Estimates, from a fitted model

Columns: ML-estimated band gap [eV]; ML-estimated Young modulus [GPa]
In0.6Ni0.4TaO4 | 3.59 209
TlGeAsSe5 | 1.53 28.3
CaMg1.14Zn0.86N2 | 2.53 178
ScCO3 | 5.30 138
CoSb2.2N0.8 | 0.35 164
LiSc0.6In0.4Te2 | 1.12 43.7
Ba0.04Pb0.96Se0.937S0.059 | 0.30 66
CrMn0.01Pb0.99O4 | 2.14 48.0
FeP2S2O2 | 2.01 49.7
TlSbP2S6 | 2.30 27.5
MnNa0.02Rb0.98C3N3 | 2.94 35.1
europium oxyfluoride [P4/nmm, tetragonal] | 3.54 144
AgDySe2 | 1.76 62
Li0.75Na0.25CdBO3 | 4.10 87
CdYKTe3 [Cmcm, orthorhombic] | 1.81 33.1
Hf2Mg3S7 | 2.52 83
Eu0.95Ba0.05HgSnO4 | 2.53 112
Ca6Mg3SiW3O20 | 3.68 194
Cs2MoBr4I2 | 1.27 15.8
Cs1.8Tl0.2Se6P2Pd | 1.59 19.3
CuTb2RbS4 | 1.96 77
BiSnBO4 | 2.87 91
NiK2C2 | 1.94 40.7
KIn0.94Sc0.06Te2O6 | 4.03 57